{"formula": "trigonal Ba1 C3 O11 Pt1 Si1", "sg": "No. 149", "case": "for T = 300 K", "xc": "ML-r2SCAN meta-GGA", "isochoric heat capacity [MJ/(m³ K)]": 2.0}
{"formula": "monoclinic Bi1 O6 Sc3", "sg": "No. 7", "case": "for T = 300 K", "xc": "ML-r2SCAN meta-GGA", "isochoric heat capacity [MJ/(m³ K)]": 2.6}
{"formula": "rhombohedral Bi3 F12 N1", "sg": "No. 166", "case": "for T = 300 K", "xc": "ML-r2SCAN meta-GGA", "isochoric heat capacity [MJ/(m³ K)]": 2.3}
{"formula": "orthorhombic C6H5BrN2O2", "sg": "No. 33", "case": "for T = 300 K", "xc": "ML-r2SCAN meta-GGA", "isochoric heat capacity [MJ/(m³ K)]": 1.7}
{"formula": "MgInBSe4", "sg": "I-4", "case": "at 300 K", "xc": "ML-r²SCAN+rVV10", "isochoric heat capacity [MJ/(m³ K)]": 1.5}
{"formula": "triclinic Nd2 O9 S1 Si2 Y2", "sg": "No. 2", "case": "for T = 300 K", "xc": "ML-r2SCAN meta-GGA", "isochoric heat capacity [MJ/(m³ K)]": 2.2}
{"formula": "BaCu2GeS4", "sg": "I222", "case": "at 300 K", "xc": "ML-r²SCAN+rVV10", "isochoric heat capacity [MJ/(m³ K)]": 1.7}
{"formula": "Y2NCl3", "sg": "Pbcn", "case": "at 300 K", "xc": "ML-r2SCAN meta-GGA", "isochoric heat capacity [MJ/(m³ K)]": 1.7}